# Machine-learning estimates for real and hypothetical materials

[an ML model of a dielectric-dependent hybrid + spin-orbit coupling] interface of PbHfO3 with BiInO3, (001) orientation, at the in-plane lattice constant of SrHf0.75Sn0.25O3 (remark: this method failed a lab check): valence band discontinuity ΔEv (positive if higher in PbHfO3) = 0.02 eV
[ML-r2SCAN+rVV10] a-Ca0.67Y0.25Ba0.08O0.53N0.4 (remark: a learned potential made the glass): mass per unit volume = 3.62 g/cm3
[ML-r2SCAN+rVV10 with HSE06 band edges] GaP(110) covered by Zr(10-10) (remark: this method failed a lab check): Ec − EF at the interface = 1.15 eV
[ML-r2SCAN+rVV10] Au(111)/Ta2C(01−11) interface (remark: this method failed a lab check): work of interfacial separation per unit area = 3.04 J m-2